# Machine-learning estimates for materials that may not exist

formula	theory	remark	result
interface of ZnSe₀.₇₅Te₀.₂₅ with In₀.₅Al₀.₀₆₂₅Ga₀.₄₃₇₅As₀.₁₈₇₅P₀.₈₁₂₅, strained to GaAs₀.₆₈₇₅Sb₀.₃₁₂₅ (001)	ML-HSE06+SOC	this method failed a lab check	CBM of In₀.₅Al₀.₀₆₂₅Ga₀.₄₃₇₅As₀.₁₈₇₅P₀.₈₁₂₅ relative to ZnSe₀.₇₅Te₀.₂₅ -0.16 eV
interface of In₀.₁₂₅Ga₀.₈₇₅As₀.₆₈₇₅P₀.₃₁₂₅ with In₀.₂₅Al₀.₇₅As, strained to GaAs (001)	ML-HSE06+SOC	this method failed a lab check	CBM of In₀.₂₅Al₀.₇₅As relative to In₀.₁₂₅Ga₀.₈₇₅As₀.₆₈₇₅P₀.₃₁₂₅ 0.14 eV